These calculated values have been blurred a little, so none is exact.

If you need the pairing energy (Fermi energy at mid-gap, energy cost of separating the pair) for Ga incorporated on the Al sublattice next to Ga incorporated on the Al sublattice in wurtzite AlN (P6₃mc), approximate HSE06 gives 0.26 eV.
Approximate HSE06 pairing energy (C_{O}⁰ + N_{O}⁻ -> (C_{O}-N_{O})⁻, energy cost of separating the pair) for C incorporated on the O sublattice next to N incorporated on the O sublattice in ferroelectric orthorhombic HfO₂: 0.99 eV.
The approximate PBE0 result for the pairing energy (Si_{N}⁺ + Si_{N}⁺ -> (Si_{N}-Si_{N})²⁺, energy cost of separating the pair) of antisite Si on the N sublattice next to antisite Si on the N sublattice in beta-Si₃N₄ is 0.0 eV.
Evaluating the pairing energy (B_{Si}⁰ + Hᵢ⁺ -> (B_{Si}-Hᵢ)⁺, energy cost of separating the pair) for B incorporated on the Si sublattice next to a H interstitial defect in alpha-quartz SiO₂ with approximate r²SCAN gives 1.20 eV.
